Estimates, from a fitted model

# ML-estimated energy of formation [eV/at.]; ML-estimated melting point [K]
iron tetrafluoride -2.03, 517
cubic NbC0.986B0.01 (Fm-3m) -0.73, 3763
NbP3 -0.61, 1565
CsAgAs3Cl11 -0.93, 431
K3BaCa3HBr10 -2.19, 889
Rb2Ba2AlGa2H15 -0.34, 775
Pd3S -0.22, 1163
potassium hexachloroplumbate -1.51, 671
BaSnCu6 -0.12, 1158
Co5Au 0.05, 1541
Cu3Cd -0.02, 1153
dysprosium indate -2.92, 2344
RbAlBr4 -1.69, 555
SbI -0.20, 594
Al3BiO6 -2.82, 1652
CoAgP2O7 -1.96, 1174
Sr2MoO5 -2.81, 1706
TbCu2.37Ga9.63 -0.28, 832
MgP -0.68, 1467
Rb4Sn2W3O14 -2.19, 1290
monoclinic Ga2Ni (C2/c) -0.35, 1000
cadmium metaborate -2.36, 1505
ZnMoS3 -0.86, 1378
nickel dihydride 0.01, 902
gadolinium oxyhydroxide -2.83, 1636
Yb9CaBr5O18 -2.85, 1774
TiGe3 -0.34, 1213
SrHInN2 -0.52, 1244
Na3InN2 -0.15, 1044
V6S2F4 -1.83, 1635
Eu3ClO4 -3.31, 2035
ErV9Ir3HO28 -2.11, 1358